ZrO₂ with a SnSr metal gate by ML-r2SCAN (remark: a learned potential made the glass) -> unrelaxed W_sep 2.02 J m-2
BaGe₂MgO₆ (#167), interstitial Ba (Baᵢ) by ML-DD-RSH-CAM (remark: further charges may be stable) -> ε(0/1+) − Ev 6.15 eV